Rough figures, taken from calculations and perturbed at random

We ran approximate HSE06 on a complex of a lanthanum atom occupying a hafnium site and substitutional scandium on the hafnium sublattice in polar orthorhombic HfO2 (remark: the host may rearrange around La_Hf–Sc_Hf(0)) and found that its binding energy, neutral complex from neutral partners is 1.05 eV.